# Predictions of a model fitted to DFT for known or invented materials

crystal; space group; theory; remark; estimated VBM–CBM gap [eV]
orthorhombic CaU2CdBi2O12; Pbcm, orthorhombic; ML-HSE06 hybrid DFT; -; 2.12
monoclinic ordered Zr0.5Ti0.5S2; P2/m, monoclinic; ML-HSE06 hybrid DFT; -; 0.94
monoclinic TlSO2F; P21/m, monoclinic; ML-HSE06 hybrid DFT; -; 4.53
monoclinic Rb12AlGe4NbS18; Cm, monoclinic; ML-HSE06 hybrid DFT; -; 2.67
monoclinic RbPrP4O12; Cm, monoclinic; ML-HSE06 hybrid DFT; 4f levels left out; 7.38
tetragonal Ca2IClF2; P4mm, tetragonal; ML-HSE06 hybrid DFT; -; 5.44
trigonal Sr3ZnSb2O9; P-3m1, trigonal; ML-HSE06 hybrid DFT; -; 2.27
tetragonal Ba2MgSe2F2; P-4m2, tetragonal; ML-HSE06 hybrid DFT; -; 3.70
monoclinic Sc3VNb2C6; P21/m, monoclinic; ML-HSE06 hybrid DFT; -; 0.00
Y3CuS6; P-1; ML-HSE06 hybrid DFT; -; 1.01
cubic KAc3GeTe3; I4132, cubic; ML-HSE06 hybrid DFT; -; 0.67
tetragonal RaSi2S5; I-42d, tetragonal; ML-DD-r2SCANH with spin-orbit coupling; -; 4.93
hexagonal V3AsSe3; P63/m, hexagonal; ML-HSE06 hybrid DFT; -; 0.11
triclinic Be6NbNiMoN7; P-1, triclinic; ML-HSE06 hybrid DFT; -; 0.99
tetragonal CuSc4Pt5; P4/mmm, tetragonal; ML-HSE06 hybrid DFT; -; 0.00
trigonal La3SbAs2; P-3m1, trigonal; ML-HSE06 hybrid DFT; -; 0.00
Ca6Tl4PoPbSe8; C2/m; ML-HSE06 hybrid DFT; -; 1.71
triclinic ZnMg15Ge8Si8N32; P1, triclinic; ML-GW (G0W0 from r2SCAN); -; 4.86
tetragonal Li3MgNiO2F3; I4mm, tetragonal; ML-HSE06 hybrid DFT; -; 4.66
tetragonal Er2BiSe4; P-4m2, tetragonal; ML-HSE06 hybrid DFT; 4f levels left out; 0.00
Cr2Sn3O8(P2O7)2; P-1; ML-HSE06 hybrid DFT; -; 3.71
monoclinic Li2ZrTeS2; C2/m, monoclinic; ML-HSE06 hybrid DFT; -; 1.36
tetragonal Tl2MoO6; P42/mnm, tetragonal; ML-HSE06 hybrid DFT; -; 1.56
Ni2IrTe6; P-31m; ML-HSE06 hybrid DFT; -; 0.00